# Surrogate-model predictions for possibly hypothetical materials (not first-principles results)

La5Co2Zn (space group I4/mcm, No. 140) was studied in ML-DFT (r2SCAN), where its ΔE_f equals -0.05 eV atom⁻¹.
La2BiO2(101) on top of Sb2S3(100) was studied in ML-r2SCAN+rVV10 with HSE06 band edges (remark: this method failed a lab check), where its n-type SBH equals 0.34 eV.
Sr3SnSe4 (space group Cmmm, No. 65) was studied in ML-r2SCAN+rVV10, where its predicted band gap E_g equals 2.23 eV.
Within ML-hybrid DFT (HSE06), Li3GaTiO5 (space group Pna21) is found to have a predicted band gap E_g of 5.73 eV.
Within ML-DFT (r2SCAN), Bi2TiO5 (space group P-1, No. 2) is found to have a conduction-band effective mass of 1.09 m0.
HgSb2I6 (space group P-31m, No. 162) was studied in ML-r2SCAN+rVV10, where its conduction-band effective mass equals 0.39 m0.
Sr2CrHgO6 (space group C2/m) was studied in ML-hybrid DFT (HSE06), where its high-frequency dielectric constant equals 5.18.
β-Al1.5In0.25Ga0.25O3/β-AlIn0.5Ga0.5O3 on β-Al0.5Ga1.5O3(001) was studied in an ML model of a dielectric-dependent hybrid + SOC (remark: this method failed a lab check), where its valence band lineup (first layer measured from the second layer) equals -0.38 eV.
Ti8GaAs2C3N3 (space group P6_3/mmc, No. 194) was studied in ML-DFT (r2SCAN), where its ω_p equals 2.96 eV.
PdInTaO6 (space group P4_2nm, No. 102) (temperature: 300 K) was studied in ML-DFT (r2SCAN), where its monoisotopic lattice thermal conductivity equals 14.7 W/m·K.
Within ML-DFT (r2SCAN), the (100) surface of GdTi21Mn39 (space group I4mm) is found to have an E_surf of 1.94 J/m^2.
AgSbO3/BaHf0.25Ge0.75O3 on LaGaO3(001) was studied in an ML model of a dielectric-dependent hybrid + SOC (remark: this method failed a lab check), where its valence band lineup (first layer measured from the second layer) equals 0.70 eV.
BaPbZr2O6 (space group R3, No. 146) was studied in ML-hybrid DFT (HSE06) (remark: without LO-TO splitting), where its highest-frequency Γ mode without LO–TO splitting equals 757 cm⁻¹.
Within ML-RPBE, the (101) surface plane of Ce3NS3 (space group Pnma, No. 62) is found to have a DFT (RPBE) adsorption energy for H* of -0.36 eV.
Be2Sb2O7 (space group P-1, No. 2) was studied in ML-DFT (r2SCAN), where its conduction-band effective mass equals 0.41 m0.
Within ML-r2SCAN+rVV10 with HSE06 band edges, NdGaO3(110) grown on monoclinic Ga2O3(100) (remark: 4f levels left out) is found to have a valence band lineup (film measured from the substrate) of -0.20 eV.